Machine-learning estimates, not calculations

formula, method, remark, work of separation W_sep [J/m²]
platinum(100)/Mo5Ge3(100), estimated r2SCAN+rVV10, -, 3.8
thallium(0001) on dinickel boride (112), estimated r2SCAN+rVV10, "this method has passed no lab check, and failed one on pairs that react", 2
Imma NiFe2O4(100) [spinel (110)] on Fm-3m ThO2(111), estimated r2SCAN+rVV10, -, 1
Ibam SiS2(010) on Cmc21 BaZnF4(010), estimated r2SCAN+rVV10, -, 0.2
beryllium silicon nitride (010)/cadmium metaarsenate (10-10), estimated r2SCAN+rVV10, -, 3.6
scandium monosilicide (111)/hafnium disulfide (0001), estimated r2SCAN+rVV10, this method failed a lab check: work of separation, 0.7
iridium(100)/Zr5Si3(10-10), estimated r2SCAN+rVV10, -, 6.2
P-3m1 TiTe2(0001) on P63/mcm Sc5Si3(0001), estimated r2SCAN+rVV10, -, 1.8